Rough figures, taken from calculations and perturbed at random.

Approximate DFT (r2SCAN) | an interstitial Cu atom at the Si0.75Ge0.25-on-Si(001) interface (1.69×10¹⁴ per cm²) (remark: the alloy is an ordered stand-in) | dopant segregation energy (interface minus Si bulk) | about 0.0 eV
If approximate DFT (r2SCAN) is used for Cu as an interstitial at the interface of Si0.5Ge0.5 on Si(001) (0.84×10¹⁴ per cm²) (remark: another sort of site lies lower; the alloy is an ordered stand-in), the resulting interface segregation energy with respect to a bulk-like site in Si0.5Ge0.5 is -0.3 eV.
The interface segregation energy with respect to a bulk-like site in GaN for As in place of N at the interface of In0.25Ga0.75N on GaN(0001) (2.85×10¹⁴ per cm²), according to approximate hybrid DFT (HSE06), is about -0.44 eV.
The approximate DFT (r2SCAN) functional places the interface segregation energy with respect to a bulk-like site in GaAs for interfacial As-site Te in the In0.25Ga0.75As/GaAs(001) heterostructure (0.78×10¹⁴ per cm²) at about -0.09 eV.
In the case of N substituting for Ge or Si at the Si/Si0.75Ge0.25(001) interface (1.66×10¹⁴ per cm²) (remark: another sort of site lies lower; the alloy is an ordered stand-in; a nearly equal site gives another shift), the dopant segregation energy (interface minus Si bulk) from approximate hybrid DFT (HSE06) is about -0.1 eV.
Estimated dopant segregation energy (interface minus Si bulk) for Si0.5Ge0.5 on (001) Si with C substitution for either Ge or Si at the interface (0.84×10¹⁴ per cm²) (remark: the alloy is an ordered stand-in) (approximate DFT (r2SCAN)): about -0.15 eV.
Note on Te substituting for Ge or Si at the Si/Si0.75Ge0.25(001) interface (1.66×10¹⁴ per cm²) (remark: the alloy is an ordered stand-in): interface segregation energy with respect to a bulk-like site in Si0.75Ge0.25 with approximate hybrid DFT (HSE06) is -0.1 eV.
With exchange and correlation described by approximate DFT (r2SCAN), the interface segregation energy with respect to a bulk-like site in AlAs for Cd incorporated on Al or Ga sites at the AlAs/GaAs(001) heterojunction interface (0.78×10¹⁴ per cm²) is about -0.09 eV.
Note on As in place of P at the interface of In0.5Al0.5P on In0.5Ga0.5P(001) (1.55×10¹⁴ per cm²): interface segregation energy with respect to a bulk-like site in In0.5Ga0.5P with approximate hybrid DFT (HSE06) is -0.04 eV.
